Estimated by a model fitted to DFT

Crystal  Theory  Remark  Work of separation [J/m²]
film of Au(110) on LaNi₂(110)  ML-r2SCAN+rVV10  -  3.3
film of NbRu(111) on CaMg₂As₂(101̄1)  ML-r2SCAN+rVV10  this method failed a lab check: work of separation  2.23